Machine-learning estimates, not calculations

[ML-estimated HSE06] monoclinic HfO2, Cu_Hf substitution next to a tantalum atom occupying a hafnium site: pair binding energy at total charge +1 = 0.24 eV
[ML-estimated HSE06] 4H-SiC, Cl in place of one Si atom next to a Mn interstitial (remark: shallow levels aren't counted): E(+3/+2) − E_VBM = 0.33 eV
[ML-predicted HSE06] beta-Si3N4, 1NN complex of a single Te atom replacing N with an interstitial O atom (remark: shallow levels aren't counted): thermodynamic charge transition level (+2/+1) from the valence band = 0.52 eV
[ML-predicted HSE06] m-ZrO2, Al_Zr-V_Zr pair: binding energy when E_F lies at the host's own trapped hole's level = 0.73 eV
[ML-predicted HSE06] zinc-blende SiGe (F-43m), N at an interstitial site paired with a single Ga atom replacing Si at nearest-neighbour distance, an ordered alloy: complex binding energy, Ga_Si(-1) + N_i(+1) → Ga_Si–N_i(0) = 0.55 eV
[ML-predicted HSE06] alpha-quartz GeO2, Hf_Ge substitutional defect next to the C_O substitutional defect: neutral complex dissociation energy = -0.55 eV
[surrogate HSE06] orthorhombic Si2N2O, C on N's site next to Se on N's site: fixed-charge binding energy for C_N(-1) + Se_N(+1) → C_N–Se_N(0) = 0.99 eV
[ML-estimated HSE06] wurtzite ZnO, Lu on Zn's site next to interstitial Na: pair binding energy for a Fermi level at the conduction band's bottom = -0.43 eV
[estimated r2SCAN] AlN (P63mc), interstitially diffusing Se in the +2 charge state, wurtzite: migration barrier = 1.59 eV
[surrogate r2SCAN] BAs (F-43m), migration of interstitial titanium, zinc-blende, charge +2: migration barrier = 2.65 eV
[ML-HSE06] cubic Y2O3, Ge_Y-Mo_Y complex: binding energy (positive if they attract) (between neutral defects) = 1.67 eV
[ML-HSE06] α-Al2O3 (R-3c), complex of boron on the aluminum site and manganese on the aluminum site (remark: shallow levels aren't counted): E(-3/-4) − E_VBM = 8.01 eV
[ML-estimated r2SCAN] Si (Fd-3m), W migration by the interstitial mechanism, diamond-cubic, charge +1: rate-limiting migration barrier = 1.54 eV
[surrogate HSE06] crystalline InGaZnO4, with Ga and Zn ordered in rows, Cd_Ga-Li_Zn pair: fixed-charge binding energy for Cd_Ga(0) + Li_Zn(-1) → Cd_Ga–Li_Zn(-1) = 0.23 eV
[estimated HSE06] GaN, interstitial Te atoms, q = 0, wurtzite: activation energy for migration = 1.35 eV
[ML-HSE06] diamond, Hf interstitial carrying total charge +2: hopping barrier for long-range diffusion = 2.84 eV
[estimated HSE06] Hf0.5Zr0.5O2 in hafnia's polar orthorhombic form, with Hf and Zr in alternate (001) planes, F_O-Hf_i complex: equilibrium binding energy at the conduction band's bottom = 1.05 eV
[ML-HSE06] zinc-blende InP, Cl interstitial immediately neighbouring substitutional I on the P site: neutral binding energy = 1.16 eV
[estimated HSE06] HfSiO4 (I41/amd), Be_Hf substitutional defect adjacent to P at a site normally held by Si: binding energy of the +1 complex = 0.54 eV
[surrogate HSE06] rhombohedral perovskite LaAlO3, Si-on-La substitution as a nearest neighbour of P occupying one La site (remark: shallow levels aren't counted): (+3/+1) level measured from the valence band maximum = 3.01 eV
[surrogate HSE06] fluorite CaF2, Ga substituting for Ca adjacent to N on the F sublattice: binding energy (positive if they attract) (Fermi level at the conduction band's bottom) = -0.16 eV
[estimated HSE06] rock-salt MgO, P on the O sublattice and a vacancy left by a missing Mg atom side by side (remark: shallow levels aren't counted): E(0/-1) − E_VBM = 2.4 eV
[ML-predicted HSE06] alpha-SnO (P4/nmm), C substituting for O next to an interstitial N atom: binding energy when E_F lies at the conduction band's bottom = 0.92 eV
[ML-HSE06] zinc-blende GaAs (F-43m), first-neighbour pair formed by one Nb atom in place of a host Ga atom and a single K interstitial: binding energy, neutral complex from neutral partners = 0.23 eV